Estimated by a model fitted to DFT

compound & method & remark & work of separation W$_{sep}$ [J/m2] \\
\hline
P6$_3$mc ZnO(11-20) covered by P6/mmm YB$_2$(11-20) & surrogate r2SCAN+rVV10 & this method failed a lab check: work of separation & 2.55 \\
C2/m AlNbO$_4$(001) covered by R-3m LaCuO$_2$(01-12) & surrogate r2SCAN+rVV10 & - & 1.32 \\